Machine-learning estimates, not calculations

{"compound": "SiC", "system": "interstitial Fe atom carrying total charge +1, 3C", "method": "estimated r2SCAN", "energy barrier for diffusion (excluding formation) [eV]": 2.57}
{"compound": "TaN", "system": "substitutional H on the Ta sublattice diffusing with a Ta vacancy, WC-type", "method": "ML-r2SCAN", "migration barrier [eV]": 2.88}
{"compound": "fluorite-type CaF2", "system": "diffusion of interstitial vanadium, charge state +2", "method": "ML-r2SCAN", "migration barrier [eV]": 2.12}
{"compound": "LaAlO3", "space_group": "R-3c", "system": "H in interstitial configuration [-1], rhombohedral", "method": "surrogate r2SCAN", "long-range migration barrier [eV]": 1.09}
{"compound": "TiC", "space_group": "Fm-3m", "system": "vanadium migration by the vacancy mechanism, rock-salt, on Ti's site, paired with a vacancy of Ti", "method": "surrogate r2SCAN", "migration barrier [eV]": 5.16}
{"compound": "ZrN", "system": "Cu_N bound to a nearest-neighbour N vacancy, rock-salt", "method": "ML-r2SCAN", "migration barrier [eV]": 3.61}
{"compound": "TaC", "space_group": "Fm-3m", "system": "Be migration by the vacancy mechanism, rock-salt, on C's site, paired with a vacancy of C", "method": "estimated r2SCAN", "diffusion barrier [eV]": 3.91}
{"compound": "SnO", "space_group": "P4/nmm", "system": "Pd_int in charge state +2, tetragonal", "method": "ML-predicted HSE06", "migration barrier [eV]": 0.87}
{"compound": "GaP", "system": "diffusing Ru interstitials [+2], zinc-blende", "method": "surrogate r2SCAN", "migration barrier [eV]": 1.38}
{"compound": "Y2O3", "space_group": "Ia-3", "system": "cadmium hopping via vacancies, bixbyite, on Y's site, paired with a vacancy of Y, charge -4", "method": "surrogate r2SCAN", "migration energy [eV]": 2.32}
{"compound": "rutile TiO2", "system": "interstitially diffusing F carrying total charge +1", "method": "ML-r2SCAN", "long-range migration barrier [eV]": 1.55}
{"compound": "zinc-blende CdTe", "system": "Nb_Cd bound to a nearest-neighbour Cd vacancy carrying total charge -1", "method": "ML-estimated HSE06", "rate-limiting migration barrier [eV]": 1.49}
{"compound": "GeO2", "space_group": "P42/mnm", "system": "Co_i(+2), rutile", "method": "ML-HSE06", "long-range migration barrier [eV]": 0.5}
{"compound": "Hf0.5Zr0.5O2 in hafnia's polar orthorhombic form, with Hf and Zr in alternate (001) planes", "system": "interstitially diffusing Ta, q = +2", "method": "ML-predicted r2SCAN", "energy barrier for diffusion (excluding formation) [eV]": 2.37}
{"compound": "YOF", "space_group": "R-3m", "system": "interstitial Na diffusion, rhombohedral, charge +1", "method": "ML-predicted HSE06", "migration enthalpy [eV]": 1.9}
{"compound": "GaN", "space_group": "P63mc", "system": "interstitial titanium diffusion, wurtzite, charge +4", "method": "ML-r2SCAN", "kinetic barrier to long-range diffusion [eV]": 1.66}